| Compound | Space group | System | Method | Remark | Result |
|---|---|---|---|---|---|
| BiSc3Ge6Te12 | No. 2 | (001) surface | ML-r2SCAN meta-GGA | - | surface energy per unit area 0.15 J/m² |
| BiAuCl4 | No. 91 | - | ML-r2SCAN+rVV10 | - | lattice contribution to the thermal conductivity at room temperature (directional average, single isotope per element, r2SCAN + BTE) 0.39 W/(m·K) |
| K2TiSiO5 | No. 129 | (001) surface | ML-r2SCAN meta-GGA | - | ionization potential (IP) 3.44 eV |
| Sr5Bi3O | Pnma | - | ML-r2SCAN meta-GGA | - | incompressibility 32.7 GPa |
| Ni20S3B6 | No. 225 | - | ML-r2SCAN meta-GGA | - | average linear thermal expansion coefficient at room temperature 11.1 10⁻⁶/K |
| Sr3Y3N5 | No. 8 | (111) surface | ML-DFT (PBEsol) | - | ionization potential (IP) 2.23 eV |
| Na5B2P3O13 | No. 4 | fluorine substituting for oxygen | ML-HSE06 hybrid DFT | further charges may be stable | E(+1/0) - E_VBM 4.70 eV |
| KGa2(SO4)2(OH)2 | No. 2 | - | ML-r2SCAN meta-GGA | - | conduction-band effective mass 0.66 m₀ |
| TlIn7Te4O16 | No. 82 | - | ML-G0W0 with spin-orbit coupling | - | predicted VBM–CBM gap 3.31 eV |
| argyrodite Ag7PS6 | - | aluminum substituting for silver | ML-DD-RSH-CAM | further charges may be stable | E(+1/0) - E_VBM 1.80 eV |
| K9Cr3CoPb6F32 | C2/m | - | ML-HSE06 hybrid DFT | - | predicted VBM–CBM gap 3.99 eV |
| Sr5Pt9P7 | No. 174 | (21-30) surface | an ML model of the study of adsorption in HSE06 (starting from r2SCAN's structures) | - | H adsorption energy (HSE06) -0.52 eV |
| non-crystalline Al0.54Y0.36Sr0.1O0.594N0.571 | - | - | ML-r2SCAN+rVV10 | a learned potential made the glass | mass density 4.09 g/cm3 |
| Pt2VO6 | No. 10 | - | ML-r2SCAN+U | - | heat of formation -1.28 eV per atom |
| largely disordered Zr3Ni–ZrO2 interface | - | - | ML-r2SCAN meta-GGA | a learned potential made the glass | W_sep (unrelaxed) 4.34 J/m² |
| non-crystalline 42.9Y2O3·48.6PbO·8.6BaO | - | - | ML-r2SCAN with HSE06's shift | a learned potential made the glass; this method failed a lab check | predicted Tauc band gap 2.99 eV |
| a-Hf71Ge29 | - | - | ML-r2SCAN+rVV10 | a learned potential made the glass | energy of formation ΔE_f -0.38 eV per atom |
| Pd3Co3B2 | No. 4 | (011) surface | ML-r2SCAN meta-GGA | - | surface energy per unit area 1.90 J/m² |
| Ca2Sn3Hg4F24 | No. 1 | (001) surface, from the bulk band edges | ML-HSE06 hybrid DFT | - | ionization potential (IP) 10.43 eV |
| K3GeSe3 | No. 15 | - | ML-r2SCAN meta-GGA | - | r2SCAN-calculated ε_inf 4.15 |
| amorphous Hf52Zr48 oxynitride with 30% N | - | - | ML-r2SCAN+rVV10 | a learned potential made the glass | mass density 7.83 g/cm3 |
| KBTeO5 | No. 15 | (001) surface | ML-r2SCAN meta-GGA | - | ionization potential (IP) 5.56 eV |
| åkermanite (dicalcium magnesium disilicate) | - | neutral oxygen monovacancy, O-rich chemical potentials | ML-r2SCAN meta-GGA | - | defect formation energy 5.74 eV |
| Ag10Sn3Se11 | No. 2 | - | ML-r2SCAN meta-GGA | - | heat of formation -0.25 eV per atom |